compound & space group & case & functional & surface formation energy [J m-2] \\
\hline
YMg2Ag & Cmcm & (100)-oriented surface & ML-r2SCAN meta-GGA & 1.06 \\